ML estimates for real and hypothetical materials (not first-principles results)

With ML-HSE, we obtain for a substitutional Mg impurity at the In site (MgIn) in InP (indium phosphide) in P63mc, No. 186 (remark: further charges may be stable) a transition level above valence band (0/-1) of 0.05 eV.
With ML-r²SCAN+rVV10, we obtain for the Co(10-10)/h-BN monolayer junction a unrelaxed work of separation of 0.53 J/m².